Predictions of a model fitted to DFT for real and hypothetical materials (not first-principles results):

amorphous Ba77Cr14Y9 oxide by ML-r2SCAN+rVV10 (remark: a learned potential made the glass) -> modulus of elasticity 41.9 GPa
a-Si0.78Al0.22O0.756N0.756 by ML-r2SCAN+rVV10 (remark: a learned potential made the glass) -> modulus of elasticity 171 GPa
amorphous Ta71Al25Zr4 oxide by ML-r2SCAN+rVV10 (remark: a learned potential made the glass) -> modulus of elasticity 97 GPa
amorphous C76Si24 at 2.116 g/cm³ by ML-r2SCAN+rVV10 (remark: a learned potential made the glass) -> modulus of elasticity 166 GPa
a-(Ta2O5)0.299(ZrO2)0.519(HfO2)0.182 by ML-r2SCAN+rVV10 (remark: a learned potential made the glass) -> modulus of elasticity 116 GPa
a-Si15C50O17H18 (ρ = 1.950 g/cm³) by ML-r2SCAN+rVV10 (remark: a learned potential made the glass) -> modulus of elasticity 94 GPa
amorphous Hf82La13Si5 oxide by ML-r2SCAN+rVV10 (remark: a learned potential made the glass) -> modulus of elasticity 133 GPa
a-(SnO2)0.515(In2O3)0.17(ZnO)0.316 by ML-r2SCAN+rVV10 (remark: a learned potential made the glass) -> modulus of elasticity 115 GPa
Fe54Co40Nb6 metallic glass by ML-r²SCAN (remark: a learned potential made the glass; the modulus is about 15% above a fully relaxed glass's) -> modulus of elasticity 157 GPa
a-Ge30As16Se16S38 by ML-r2SCAN+rVV10 (remark: a learned potential made the glass) -> modulus of elasticity 22.1 GPa
a-(ZrO2)0.47(TiO2)0.36(PbO)0.17 by ML-r2SCAN+rVV10 (remark: a learned potential made the glass) -> modulus of elasticity 102 GPa
a-Zn0.87Sc0.13O0.66N0.27 by ML-r2SCAN+rVV10 (remark: a learned potential made the glass) -> modulus of elasticity 98 GPa
Fe86Zr14 metallic glass by ML-r²SCAN (remark: a learned potential made the glass; the modulus is about 15% above a fully relaxed glass's) -> modulus of elasticity 129 GPa
a-Al27As54S19 by ML-r2SCAN+rVV10 (remark: a learned potential made the glass) -> modulus of elasticity 51.1 GPa
a-Ta0.36Al0.32Zr0.19B0.13O1.374N0.387 by ML-r2SCAN+rVV10 (remark: a learned potential made the glass) -> modulus of elasticity 129 GPa
amorphous Al43Ca32Mo19Si6 oxide by ML-r2SCAN+rVV10 (remark: a learned potential made the glass) -> modulus of elasticity 80 GPa
amorphous Y49Zr46Nb5 oxynitride with 20% N by ML-r2SCAN+rVV10 (remark: a learned potential made the glass) -> modulus of elasticity 125 GPa
a-(Y2O3)0.299(HfO2)0.558(ZrO2)0.143 by ML-r2SCAN+rVV10 (remark: a learned potential made the glass) -> modulus of elasticity 131 GPa
amorphous La20Sn11Se69 by ML-r2SCAN+rVV10 (remark: a learned potential made the glass) -> modulus of elasticity 32.3 GPa
a-(Nb2O5)0.352(Bi2O3)0.248(SiO2)0.4 by ML-r2SCAN+rVV10 (remark: a learned potential made the glass) -> modulus of elasticity 60 GPa
amorphous As39In35Te26 by ML-r2SCAN+rVV10 (remark: a learned potential made the glass) -> modulus of elasticity 35.5 GPa
a-(La2O3)0.59(Ta2O5)0.41 by ML-r2SCAN+rVV10 (remark: a learned potential made the glass) -> modulus of elasticity 85 GPa
a-(Al2O3)0.558(GeO2)0.333(P2O5)0.108 by ML-r2SCAN+rVV10 (remark: a learned potential made the glass) -> modulus of elasticity 117 GPa
a-(SiO2)0.69(TeO2)0.31 by ML-r2SCAN+rVV10 (remark: a learned potential made the glass) -> modulus of elasticity 56 GPa